Surrogate-model predictions

Crystal & Space group & Case & Theory & Result \\
\hline
monoclinic hafnium oxide & P2$_1$/c & pair made of a Hf-site vacancy and a Cu atom occupying a Hf lattice site & ML-DFT-HSE06 & association energy (positive if bound) for neutral defects 1.24 eV \\
4H-silicon carbide & - & pair made of a Pt atom occupying a Si lattice site and a C-on-Si antisite defect & ML-predicted DFT-HSE06 & association energy (positive if bound) for (C$_\text{Si}$-Pt$_\text{Si}$)$^{-1}$ from C$_\text{Si}^{0}$ + Pt$_\text{Si}^{-1}$ 0.34 eV \\